Estimated by a model fitted to DFT

ML-predicted r2SCAN+rVV10 gives the ilmenite-type CaSnO₃(01-12)/HfS₂(0001) interface a work of separation of 0.37 J/m².
ML-predicted r2SCAN+rVV10 gives the AlP(110)/BaB₂Se₆(001) interface a work of separation of 0.32 J/m².
ML-predicted r2SCAN+rVV10 gives the PdS(001)/NaI(100) interface a work of separation of 0.41 J/m².
ML-predicted r2SCAN+rVV10 predicts that the HfMo₂(111)/NaF(100) interface (remark: this method failed a lab check: work of separation) has a work of separation of 0.99 J/m².
ML-predicted r2SCAN+rVV10 predicts that the Pd₂Si(10-10)/V₃Si(110) interface has a work of separation of 4.52 J/m².
ML-predicted r2SCAN+rVV10 predicts that the DyCl₃(001)/SrGa₄O₇(100) interface has a work of separation of 0.36 J/m².
ML-predicted r2SCAN+rVV10 predicts that the Ra(100)/YPd₃(100) interface has a work of separation of 2.19 J/m².
ML-predicted r2SCAN+rVV10 gives the Sc₂O₂S(0001)/ZnV₂O₆(001) interface a work of separation of 0.95 J/m².